Predictions of a model fitted to DFT for known or invented materials (not first-principles results):

Compound	Theory	Remark	W_sep [J/m2]
Fd-3m LaNi2 (100) on a Fm-3m CaSe (100) substrate	ML-r2SCAN+rVV10	this method failed a lab check	1.04
Im-3m Li (110) on a P213 FeSi (100) substrate	ML-r2SCAN+rVV10	this method failed a lab check	2.31
Fd-3m LiGa (110) on a P4mm BaTiO3 (110) substrate	ML-r2SCAN+rVV10	this method failed a lab check	1.46
P63/mmc MoSe2 (0001) on a F-43m CdS (110) substrate	ML-r2SCAN+rVV10	this method failed a lab check	0.27